{"formula": "Sr2Zn2O2SeS", "sg": "No. 156", "case": "molybdenum atom occupying a zinc lattice site (Mo_{Zn}), in the growth that favours it most", "xc": "ML-r²SCAN with HSE06 band edges", "remark": "further charges may be stable", "defect formation energy at mid-gap [eV]": 3.32}
{"formula": "zinc selenite (ZnSeO3)", "sg": "No. 62", "case": "lithium atom occupying a zinc lattice site (Li_{Zn})", "xc": "an ML model of the study of a defect (r²SCAN+rVV10, against HSE06's band edges, with one trapped carrier's self-interaction removed)", "remark": "further charges may be stable", "defect formation energy (DFE) with EF at the center of the band gap, under defect-favoring growth conditions [eV]": -0.60}
{"formula": "Ba3La4O9", "sg": "No. 146", "case": "interstitial hydrogen (H_{i})", "xc": "an ML model of the study of a defect (r²SCAN, against HSE06's band edges)", "remark": "further charges may be stable", "defect formation energy (DFE) with EF at the center of the band gap, under defect-favoring growth conditions [eV]": 0.32}
{"formula": "ZnAlPS", "sg": "No. 160", "case": "cobalt atom occupying an aluminum lattice site (Co_{Al})", "xc": "an ML model of the study of a defect (r²SCAN, against HSE06's band edges, with one trapped carrier's self-interaction removed)", "remark": "further charges may be stable", "defect formation energy (DFE) with EF at the center of the band gap, under defect-favoring growth conditions [eV]": 1.53}
{"formula": "tin(II) sulfide (SnS)", "sg": "No. 63", "case": "interstitial hydrogen (H_{i})", "xc": "an ML model of the study of a defect (r²SCAN+rVV10, against HSE06's band edges)", "remark": "further charges may be stable", "defect formation energy (DFE) with EF at the center of the band gap, under defect-favoring growth conditions [eV]": 1.51}
{"formula": "magnesium boron nitride (Mg3BN3)", "sg": "No. 123", "case": "lithium atom occupying a magnesium lattice site (Li_{Mg})", "xc": "an ML model of the study of a defect (r²SCAN, against HSE06's band edges, with one trapped carrier's self-interaction removed)", "remark": "further charges may be stable", "defect formation energy (DFE) with EF at the center of the band gap, under defect-favoring growth conditions [eV]": 0.40}
{"formula": "BaMgCrF7", "sg": "No. 14", "case": "gallium atom occupying a barium lattice site (Ga_{Ba}), in the growth that favours it most", "xc": "ML-r²SCAN with HSE06 band edges", "remark": "further charges may be stable", "defect formation energy at mid-gap [eV]": 2.29}
{"formula": "alpha-neodymium metaborate", "case": "missing boron atom (v_{B}), in the growth that favours it most", "xc": "ML-r²SCAN with HSE06 band edges", "remark": "further charges may be stable", "defect formation energy at mid-gap [eV]": 0.92}
{"formula": "Ba3Se2S", "sg": "Cc", "case": "V on Ba's site, in the growth that favours it most", "xc": "ML-r²SCAN+rVV10 with HSE06 band edges", "remark": "further charges may be stable", "defect formation energy at mid-gap [eV]": 1.41}
{"formula": "FrCeTe2", "sg": "No. 166", "case": "tellurium self-interstitial (Te_{i}), in the growth that favours it most", "xc": "ML-r²SCAN+rVV10 with HSE06 band edges", "remark": "further charges may be stable", "defect formation energy at mid-gap [eV]": 1.45}
{"formula": "Hg2ZnTe3", "sg": "No. 9", "case": "interstitial sodium (Na_{i})", "xc": "an ML model of the study of a defect (r²SCAN+rVV10, against HSE06's band edges)", "remark": "further charges may be stable", "defect formation energy (DFE) with EF at the center of the band gap, under defect-favoring growth conditions [eV]": 0.52}
{"formula": "Na2AgPS4", "sg": "No. 4", "case": "missing sulfur atom (v_{S}), in the growth that favours it most", "xc": "ML-r²SCAN+rVV10 with HSE06 band edges", "remark": "further charges may be stable", "defect formation energy at mid-gap [eV]": 1.30}